# Learned estimates of DFT results for possibly hypothetical materials

CaCuNb2 (Cmcm), Va_Ca migration, path: the easiest by ML-r²SCAN on a learned potential's paths => migration barrier Em 0.46 eV